The following values are all machine-learning estimates of the named functional's results, rather than calculations or measurements. Some random noise has been added.

For reference, the ML-predicted r2SCAN relaxed work of separation for NiAl(110) on TaN(110) (rock salt structure) with 2.4 C atoms per square nanometre where the two meet (remark: not checked against measurements) is 3.05 J/m².
For the nearest-neighbour pair of one Al atom in place of a host Ga atom and one Se atom in place of a host As atom in InGaAs2 (remark: all defects neutral), we find the ML-predicted HSE06 pairwise binding energy to be about 0.7 eV.
If ML-predicted HSE06 is used for Cu at an interstitial site directly beside interstitial Au in SiGe (remark: all defects neutral), the resulting binding energy is 1.1 eV.
Based on ML-predicted r2SCAN, the work of separation for the Sn(100)/antifluorite-type Li2O(111) interface after the addition of 10.2 atoms of O per square nanometre (remark: not checked against measurements) is estimated at about 0.48 J/m2.
The ML-predicted HSE06 prediction for the neutral-pair binding energy of an extra N atom between lattice sites in the first coordination shell of a single S vacancy in WS2 (P63/mmc) is 3.5 eV.
In the ML-predicted r2SCAN description of C-ended WC(0001) (tungsten carbide structure) covered first with S at 4.0 atoms per nm² and then with Sn(100) (remark: not checked against measurements), the relaxed work of adhesion is 1.4 J/m2.
Applied to the Cl_i defect sitting between the TiAl3 film and the Ge(111) surface (remark: an idealized interface), ML-predicted r2SCAN gives the segregation energy as -2.05 eV.
Within the ML-predicted HSE06 approximation, the neutral-pair binding energy for the nearest-neighbour configuration of a single B interstitial and Si on the Ge sublattice in Ge takes the value about 0.3 eV.
Applied to Mg at a site normally held by Zn immediately neighbouring one Co atom in an interstitial position in zinc-blende ZnTe, ML-predicted HSE06 gives the pairing energy (isolated neutral defects minus neutral pair, positive if bound) as 0.6 eV.
Q: What is the ML-predicted HSE06 binding energy (drop in energy from two distant neutral defects to one neutral pair) for a single Te atom replacing N in the first coordination shell of the Cr interstitial in wurtzite AlN? A: 0.01 eV.
As for the Re(0001)/VB(111) (CrB structure) junction incorporating Ti at a dose of 3.8e14 cm^-2 (remark: this method has passed no lab check, and failed one on pairs that react), the relaxed work of separation (impurity left on the energetically preferred surface) with ML-predicted r2SCAN+rVV10 comes out at 4.3 J/m².
